Calculated results with some random noise added

CdTe, Zn on Cd moving with a neighbouring V_Cd, q = -2, zinc-blende by approximate r2SCAN => long-range migration barrier (in all three dimensions) 1.58 eV
Cu (Fm-3m), Ru_Cu-V_Cu pair, fcc by approximate r2SCAN => migration barrier (in all three dimensions) 1.38 eV
WSe2, Mg on interstitial sites [+2], bulk 2H by approximate r2SCAN => kinetic barrier to long-range diffusion (within the (0 0 1) plane) 1.4 eV
Si (Fd-3m), Ga migration by the vacancy mechanism, diamond-cubic, on Si's site, paired with a vacancy of Si, charge 0, unpaired electrons: 1 by approximate HSE06 => rate-limiting migration barrier (in all three dimensions) 1.08 eV
Al2O3, F_int carrying total charge +1, corundum by approximate r2SCAN (remark: At the highest saddle the closed shell isn't the lowest electronic state) => energy barrier for diffusion (excluding formation) (within the (0 0 1) plane) 2.28 eV
GeO2 (P3121), 0 state of the Pt interstitial, α-quartz by approximate HSE06 => migration enthalpy (along [0 0 1]) 0.57 eV
Ge (Fd-3m), interstitial Ca diffusion, diamond-cubic, charge +2 by approximate r2SCAN => kinetic barrier to long-range diffusion (in all three dimensions) 1.57 eV
ZnTe (F-43m), Hf migration by the interstitial mechanism, zinc-blende, charge +2 by approximate HSE06 => energy barrier for diffusion (excluding formation) (in all three dimensions) 1.29 eV
YF3 (Pnma), Ni_int in charge state +2, orthorhombic, unpaired electrons: 2 by approximate r2SCAN => rate-limiting migration barrier (along [0 1 0]) 2.03 eV
zircon, ZrSiO4, Au on interstitial sites in charge state +1 by approximate r2SCAN => migration barrier (along [0 0 1]) 0 eV
zinc-blende GaP, W interstitial carrying total charge 0 by approximate HSE06 (remark: If the spin changes on the way, to 2 unpaired electrons, the barrier in r2SCAN in the smaller cell could be as low as 2.00 eV; If the spin changes on the way, to 4 unpaired electrons, the barrier in r2SCAN could be as low as 1.76 eV; If the spin changes on the way, to 4 unpaired electrons, the barrier in HSE06 could be as low as 1.84 eV) => migration energy (in all three dimensions) 2.47 eV
SnO, Al atom at an interstitial site with charge +1, tetragonal by approximate HSE06 (remark: r2SCAN's barrier changed by +0.39 eV from the smaller supercell to the larger, so it may not be converged in the cell's size) => migration barrier (within the (0 0 1) plane) 1.75 eV
In0.5Ga0.5As, with In and Ga in alternate (001) planes (the real alloy is mostly random), mobile interstitial Na carrying total charge +1 by approximate r2SCAN => rate-limiting migration barrier (within the (0 0 1) plane) 0.69 eV
SiGe, ordered as zinc blende (the real alloy is random), interstitial Ni in charge state 0 by approximate r2SCAN => migration barrier (in all three dimensions) 0.43 eV
La2O3, Ge interstitial [0], hexagonal by approximate HSE06 (remark: The lowest form's or the saddle's largest moves, in the smaller cell and then in HSE06, add up to over 0.8 Å, so HSE06's value is less sure) => migration barrier (within the (0 0 1) plane) 0.73 eV
BAs, Zn atom at an interstitial site [+2], zinc-blende by approximate HSE06 => long-range migration barrier (in all three dimensions) 1.64 eV
hafnon, HfSiO4, +4 state of Sn_int by approximate r2SCAN => migration barrier (along [0 0 1]) 1.78 eV
BN, diffusing Pd interstitials in the 0 charge state, hexagonal by approximate HSE06 => hopping barrier for long-range diffusion (within the (0 0 1) plane) 0.06 eV
rutile TiO2, +3 state of N in interstitial configuration by approximate HSE06 => migration barrier (in all three dimensions) 1.61 eV
rhombohedral YOF, -1 state of mobile interstitial Au by approximate r2SCAN (remark: In r2SCAN a form with the displaced host atom further from the guest, or the host further rearranged, lies up to 0.4 eV below the lowest compact form) => energy barrier for diffusion (excluding formation) (within the (0 0 1) plane) 0.64 eV
CaF2 (Fm-3m), interstitially diffusing Zr [+2], fluorite-type, unpaired electrons: 2 by approximate r2SCAN (remark: r2SCAN's barrier changed by -0.58 eV from the smaller supercell to the larger, so it may not be converged in the cell's size; The lowest form's or the saddle's largest moves, in the smaller cell and then in HSE06, add up to over 0.8 Å, so HSE06's value is less sure) => diffusion barrier (in all three dimensions) 2.87 eV
Y2O3 (Ia-3), mobile interstitial Pd in charge state 0, bixbyite by approximate r2SCAN => migration enthalpy (in all three dimensions) 0.41 eV
InP (F-43m), interstitial Pt diffusion, zinc-blende, charge +1, unpaired electrons: 1 by approximate r2SCAN => kinetic barrier to long-range diffusion (in all three dimensions) 1 eV
ZnSe (F-43m), Sn migration by the interstitial mechanism, zinc-blende, charge 0 by approximate HSE06 => kinetic barrier to long-range diffusion (in all three dimensions) 0.56 eV